Estimates for ideal, clean interfaces

| Crystal | Functional | Remark | Result |
|---|---|---|---|
| cubic MgAg (100)/cubic ZnGa$_2$O$_4$ (110) interface | surrogate r2SCAN+rVV10 | this method failed a lab check: work of separation | ideal work of separation (W$_{sep}$) 1.87 J/m^2 |
| P42/mnm MoO2(100) on Cmcm ZrSi2(010) | surrogate r2SCAN+rVV10 | - | ideal work of separation (W$_{sep}$) 2.45 J/m^2 |
| A15 W (100)/cubic Lu$_2$Ti$_2$O$_7$ (100) interface | surrogate r2SCAN+rVV10 | this method failed a lab check: work of separation | ideal work of separation (W$_{sep}$) 2.02 J/m^2 |
| tetragonal MnIr (112)/CsCl-type TiRe (100) interface | surrogate r2SCAN+rVV10 | - | ideal work of separation (W$_{sep}$) 4.9 J/m^2 |
| rhombohedral MoB$_2$ (10$\bar{1}$1)/D88 Ti$_5$Si$_3$ (10$\bar{1}$1) interface | surrogate r2SCAN+rVV10 | - | ideal work of separation (W$_{sep}$) 4.58 J/m^2 |
| orthorhombic Hf$_3$AlN (001)/NaCl-type NdS (100) interface | surrogate r2SCAN+rVV10 | - | ideal work of separation (W$_{sep}$) 1.59 J/m^2 |
| 4H-structured SiC (11$\bar{2}$0)/Ni (111) interface | surrogate r2SCAN+rVV10 | this method failed its lab check | separation work 3.65 J/m^2 |
| face-centered cubic Pb (100)/cubic Laves phase HfMo$_2$ (100) interface | surrogate r2SCAN+rVV10 | - | ideal work of separation (W$_{sep}$) 2.82 J/m^2 |
| P63/mmc V2GaC(0001) on P4/mmm TiAl(110) | surrogate r2SCAN+rVV10 | - | ideal work of separation (W$_{sep}$) 4.16 J/m^2 |
| hexagonal NbSe$_2$ (0001)/trigonal MgI$_2$ (0001) interface | surrogate r2SCAN+rVV10 | this method failed a lab check: work of separation | ideal work of separation (W$_{sep}$) 0.23 J/m^2 |
| hexagonal NiSb (0001)/hexagonal MoSe$_2$ (0001) interface | surrogate r2SCAN+rVV10 | this method failed a lab check: work of separation | ideal work of separation (W$_{sep}$) 1.35 J/m^2 |
| I41md NbP(001) on Pm-3m LaZn(100) | surrogate r2SCAN+rVV10 | - | ideal work of separation (W$_{sep}$) 3.48 J/m^2 |